Machine-learning estimates, not calculations

[surrogate r2SCAN+rVV10] AuSn4(010) (Ccce)/HfO2(11-1) (P2_1/c) interface (remark: this method failed a lab check: work of separation): work of separation = 0.6 J/m²
[surrogate r2SCAN+rVV10] HfSi(210) (Pnma)/InS(010) (Pnnm) interface (remark: this method failed a lab check: work of separation): work of separation = 1.61 J/m²
[surrogate r2SCAN+rVV10] TaNi3(100) (Pmmn)/NbGe2(10-10) (P6_222) interface: work of separation = 3.68 J/m²
[surrogate r2SCAN+rVV10] TiC(100) (Fm-3m)/LaH2(110) (Fm-3m) interface: work of separation = 1.44 J/m²
[surrogate r2SCAN+rVV10] P4mm BaTiO3(110) on Fm-3m K2Te(110): work of separation = 0.73 J/m²
[surrogate r2SCAN+rVV10] Pa(101) (I4/mmm)/TiSi2(111) (Fddd) interface: work of separation = 3.65 J/m²
[surrogate r2SCAN+rVV10] HoAs(100) (Fm-3m)/NbPd3(001) (I4/mmm) interface: work of separation = 2.96 J/m²
[surrogate r2SCAN+rVV10] Pm-3m SmRh(110) on P42/nmc ZrO2(101) (remark: this method failed a lab check: work of separation): work of separation = 1.63 J/m²
[surrogate r2SCAN+rVV10] MoO2(100) (P4_2/mnm)/Cr2O3(01-12) (R-3c) interface (remark: this method failed a lab check: work of separation): work of separation = 2.36 J/m²
[surrogate r2SCAN+rVV10] Ag(110) (Fm-3m)/MoS2(0001) (R3m) interface (remark: this method failed a lab check: work of separation): work of separation = 0.83 J/m²
[surrogate r2SCAN+rVV10] C2/m Ni3Sn4(100) on C2/m In2Ge2O7(110) (remark: this method failed a lab check: work of separation): work of separation = 1.4 J/m²
[surrogate r2SCAN+rVV10] NiSb2(110) (Pnnm)/ZrB2(11-20) (P6/mmm) interface: work of separation = 3.08 J/m²
[surrogate r2SCAN+rVV10] NbAs(001) (I4_1md)/PdHg(101) (P4/mmm) interface: work of separation = 3.07 J/m²
[surrogate r2SCAN+rVV10] LaCuO3(11-20) (R-3c)/Ca2AsI(10-14) (R-3m) interface (remark: this method failed a lab check: work of separation): work of separation = 1.71 J/m²
[surrogate r2SCAN+rVV10] HfC(100) (Fm-3m)/Cs2PbCl6(100) (Fm-3m) interface (remark: this method failed a lab check: work of separation): work of separation = 0.31 J/m²
[surrogate r2SCAN+rVV10] GdNbO4(110) (C2/c)/SnTe(100) (Fm-3m) interface: work of separation = 0.48 J/m²
[surrogate r2SCAN+rVV10] Li2Te(110) (Fm-3m)/HgCdO2(010) (C2/m) interface: work of separation = 1.06 J/m²
[surrogate r2SCAN+rVV10] Cd(0001) on BaO(110) (rock salt structure) (remark: this method failed a lab check: a work of adhesion's change between two substrates): work of separation = 0.88 J/m²
[surrogate r2SCAN+rVV10] PdSi(011) (Pnma)/LiCoO2(10-14) (R-3m) interface (remark: this method failed a lab check: work of separation): work of separation = 1.97 J/m²
[surrogate r2SCAN+rVV10] Fd-3m Bi2Ru2O7(111) on Cmcm CaPtO3(010) (remark: this method failed a lab check: work of separation): work of separation = 2.15 J/m²
[surrogate r2SCAN+rVV10] I4/mcm Fe2B(101) on Cmc21 Rb2Se3(110) (remark: this method failed a lab check: work of separation): work of separation = 1.03 J/m²
[surrogate r2SCAN+rVV10] Zr(0001)/LaPO4(010) (remark: this method failed a lab check: a work of adhesion's change between two substrates): work of separation = 1.06 J/m²
[surrogate r2SCAN+rVV10] TiNiSn(110) (F-43m)/NdAlO3(11-20) (R-3c) interface: work of separation = 1.8 J/m²
[surrogate r2SCAN+rVV10] Ag(100) (Fm-3m)/TaNi2(112) (I4/mmm) interface: work of separation = 2.65 J/m²
[surrogate r2SCAN+rVV10] Fm-3m Au(100) on Pm-3m CoAl(111): work of separation = 3.28 J/m²
[surrogate r2SCAN+rVV10] Ir2Si(001) (Pnma)/ThTe(110) (Pm-3m) interface: work of separation = 3.64 J/m²
[surrogate r2SCAN+rVV10] LuMg(100) (Pm-3m)/YbIn(110) (Pm-3m) interface: work of separation = 2.1 J/m²
[surrogate r2SCAN+rVV10] TbHg(100) (Pm-3m)/PtCoO2(0001) (R-3m) interface: work of separation = 5.6 J/m²
[surrogate r2SCAN+rVV10] NiGe(101) (Pnma)/BeO(11-20) (P6_3mc) interface (remark: this method failed a lab check: work of separation): work of separation = 0.72 J/m²
[surrogate r2SCAN+rVV10] VP(10-10) (P6_3/mmc)/Cr2AlC(0001) (P6_3/mmc) interface: work of separation = 4.05 J/m²
[surrogate r2SCAN+rVV10] Pm-3m LaZn(110) on P63/mmc Er(10-10): work of separation = 2.05 J/m²
[surrogate r2SCAN+rVV10] Co2FeAl(110) (Fm-3m)/TiSi2(001) (Fddd) interface: work of separation = 3.91 J/m²